Estimates, from a fitted model

ML-estimated θ_D [K]
TmPd0.2952Ni0.4248Sb1.91, 231
Rb3Cu3HCl8O, 171
NaPrS2, 294
SrFeBi, 189
Pr26Ru8Ge9, 185
chromium diarsenide, 431
In1.2Si1.8Ni2, 358
Pd17S15 [Pm-3m], 292